# Properties predicted by machine learning for real and hypothetical materials (not calculations)

ML-r2SCAN+rVV10 with HSE06 band edges predicts that the aluminum (111)–single-layer platinum disulfide interface (remark: this method failed a lab check) has an n-type Schottky barrier of 1.0 eV.

an ML model of a dielectric-dependent hybrid + spin-orbit coupling gives the junction between β-(AlxIn1−x)2O3 (x = 0.75) and β-(InxGa1−x)2O3 (x = 0.125), coherently strained to (−201)-oriented β-Al0.5Ga1.5O3 (remark: this method failed a lab check) a conduction-band offset (β-In0.25Ga1.75O3 minus β-Al1.5In0.5O3) of -1.0 eV.

ML-HSE06 + spin-orbit coupling gives In0.5625Al0.3125Ga0.125As/Hg0.5Zn0.5Se on CdS0.5Se0.5(110) (remark: this method failed a lab check) a conduction-band offset (Hg0.5Zn0.5Se minus In0.5625Al0.3125Ga0.125As) of -0.5 eV.

ML-HSE06 + spin-orbit coupling gives the junction between aluminum arsenide and InxGa1−xP (x = 0.3125), coherently strained to (001)-oriented In0.375Al0.625As (remark: this method failed a lab check) a valence-band offset (AlAs minus In0.3125Ga0.6875P) of -0.2 eV.

ML-DFT-r2SCAN gives a crystalline RuW gate electrode on amorphous alumina (remark: a learned potential made the glass; this method failed a lab check) an effective work function of 4.5 eV.

ML-DFT-r2SCAN gives the neutral V_O defect in orthorhombic CaPd2O5 (space group No. 55) (O-rich limit) a ΔEf of 1.8 eV.

ML-r2SCAN+rVV10 gives orthorhombic InAl4As5 (space group No. 44) an average linear thermal expansion coefficient at room temperature of 5 ppm/°C.

ML-r2SCAN+rVV10 with HSE06 band edges gives I4/mmm ZrH2(101) on P-3m1 SrZn2As2(0001) (remark: this method failed a lab check) an n-type Schottky barrier of 0.5 eV.

ML-DFT-HSE06 gives orthorhombic Fr2SrCaBi2 (space group No. 26) an estimated electronic band gap of 1.0 eV.

ML-HSE06 + spin-orbit coupling gives Zn0.1875Cd0.8125Se/CdTe on ZnTe(001) (remark: this method failed a lab check) a valence-band offset (Zn0.1875Cd0.8125Se minus CdTe) of -1.0 eV.

ML-DFT-HSE06 predicts that tetragonal Zr8Ru3Zn (space group No. 89) has an estimated electronic band gap of 0.0 eV.

ML-DFT-PBEsol gives Si3Sn4As4Se8 (space group P4/mbm) a shear modulus of 15 GPa.

ML-G0W0 with spin-orbit coupling predicts that rhombohedral Fr5CuSb2 (space group No. 166) has an estimated electronic band gap of 1.1 eV.

ML-r2SCAN+rVV10 predicts that the tetragonal Co4Al(100) surface (space group No. 87) has an electron work function of 4.4 eV.

ML-r2SCAN with hybrid band edges gives the 4H-SiC/amorphous Ti0.9Ho0.1O1.95 interface (remark: a learned potential made the glass; this method failed a lab check; 4f levels left out) a conduction-band offset (Ti0.9Ho0.1O1.95 minus 4H-SiC) of -0.4 eV.

ML-DFT-r2SCAN gives monoclinic DyPdAuSi2 (space group No. 8) a shear modulus of 55 GPa.

ML-DFT-HSE06 predicts that amorphous Si79Ta21 oxynitride with 23% N (remark: a learned potential made the glass) has an estimated band gap including tail states of 3.5 eV.

ML-DFT-r2SCAN predicts that a CoBe gate electrode on amorphous hafnium oxide (remark: a learned potential made the glass; this method failed a lab check) has an effective work function of 3.9 eV.

ML-DFT-HSE06 gives the Te_As defect in monoclinic As2Te2S (space group No. 12) (remark: further charges may be stable) an E(0/-) - E_VBM of 0.7 eV.

ML-G0W0 with spin-orbit coupling predicts that tetragonal Sr8As5Cl (space group No. 82) has an estimated electronic band gap of 2.2 eV.

ML-r2SCAN on a learned potential's paths predicts that Mg_i diffusion in tetragonal MgNaN2 (space group No. 132) (ion charge: 2, path: the easiest) has a diffusion barrier of 0.5 eV.

ML-DFT-r2SCAN gives Ti3InH (space group Pm-3m) an estimated electronic band gap of 0.0 eV.

ML-HSE06 + spin-orbit coupling gives the junction between GaAs1−xSbx (x = 0.9375) and AlxGa1−xSb (x = 0.3125), coherently strained to (001)-oriented GaSb (remark: this method failed a lab check) a conduction-band offset (Al0.3125Ga0.6875Sb minus GaAs0.0625Sb0.9375) of 0.4 eV.

ML-r2SCAN+rVV10 gives amorphous Nb81N19 oxide (remark: a learned potential made the glass) a density (d) of 4.1 g/cm³.

ML-r2SCAN+rVV10 gives amorphous Hf58La29C7Mg6 oxynitride with 45% N (remark: a learned potential made the glass) a density (d) of 8.1 g/cm³.

ML-DFT-HSE06 gives the tetragonal CoGaTe2(102) surface (space group No. 122) (from the bulk band edges) an E_vac − E_VBM of 5.4 eV.

ML-r2SCAN with HSE06 band edges predicts that the Zr_i defect in tetragonal Mg2ZrO4 (space group No. 139) (under the most favorable growth conditions for the defect) (remark: further charges may be stable) has a defect formation energy with EF halfway between the VBM and CBM of -1.8 eV.

ML-DFT-PBEsol gives Sc6V2O (space group Fm-3m) an incompressibility of 80 GPa.

ML-DFT-r2SCAN gives a film of HfRu on cadmium sulfide (10-10) an interfacial energy γ of 0.3 J m-2.

ML-r2SCAN with hybrid band edges gives the gallium nitride/amorphous Ta0.7Sc0.3O2.2 interface (remark: a learned potential made the glass; this method failed a lab check) a conduction-band offset (Ta0.7Sc0.3O2.2 minus GaN) of 1.5 eV.

ML-r2SCAN+rVV10 gives a film of rhombohedral gallium oxide (01-12) on tetragonal niobium dioxide (100) (remark: this method failed a lab check) a separation work of 1.6 J m-2.

an ML model of a learned potential predicts that amorphous Ge55Sb16As5Te24 has a mass per unit volume of 5.3 g/cm³.